ML estimates (not first-principles results)

[ML-HSE06 with spin–orbit coupling] Ga0.125In0.875As/Ga0.875In0.125As (substrate: Al0.3125Ga0.6875As(001)) (remark: this method failed a lab check): Ec(second layer) - Ec(first layer) = 0.4 eV
[ML-r²SCAN+D4] ZnLi2SiS4(210) (Pmn2_1): ionisation energy = 6.2 eV